compound	space group	functional	remark	result
cubic LiBaZnInF$_{6}$	F-43m, cubic	ML-r²SCAN	-	cohesive energy per atom 4.25 eV/atom
Au$_{3}$Cu–Ge(111) interface	-	ML-r²SCAN with HSE06 band edges	this method failed a lab check	hole barrier height -0.04 eV
triclinic Ba$_{2}$VAgO$_{2}$F$_{10}$	P-1, triclinic	ML-r²SCAN	-	spin-wave bandwidth 19.5 meV
rhombohedral Sr$_{2}$NdTaO$_{6}$	R-3, rhombohedral	ML-r²SCAN and HSE06	-	absolute infrared intensity of the most intense band 2803 km/mol